Neural-network predictions.

Crystal	Symmetry	System	Functional	Remark	Result
BiIn2CuO6	#146	-	ML-DFT (r2SCAN)	-	κL,min 1.07 W m⁻¹ K⁻¹
AgSb2TeNb3	#107	-	ML-r²SCAN+rVV10	-	mean sound speed 2.35 km/s
ZrFe4Mo2	P42/mnm	-	ML-DFT (r2SCAN)	-	color coordinate L* 81.6
NbNaSb2	#19	-	ML-hybrid DFT (HSE06)	-	predicted Eg^dir 0.49 eV
Ba2Sb2Te5	#19	-	ML-HSEsol	-	predicted Eg^dir 1.14 eV
lanthanum orthovanadate	#141	point defect H_i, in the growth that favours it most	ML-r²SCAN with HSE06 band edges	further charges may be stable	formation energy E_f of the defect with charge 0 for a Fermi level at the top of the valence band 1.45 eV
Ga2ZnPt2	#127	-	ML-DFT (r2SCAN)	-	absorption cross section per unit volume of a small sphere in water from 700 to 1350 nm 5.12 μm²/μm³
Tl3ZrInAg	#63	-	ML-r²SCAN+rVV10	-	crystal binding energy relative to isolated atoms 3.14 eV/atom
Li3Nb4B2C9	Pc	-	ML-DFT (r2SCAN)	-	reflectance at 450 nm 38.2 %
Mg2BZn3	#166	-	ML-DFT (r2SCAN)	-	incompressibility K 85 GPa
Y3Nb2Al2Au6	C2/m	-	ML-DFT (r2SCAN)	-	best-axis ρλ 14.7 ×10⁻¹⁶ Ω m²
Ag4UThRb4Te8	#6	-	ML-r²SCAN+rVV10 shifted to the HSE06 gap	-	optical constant n at 589 nm 2.78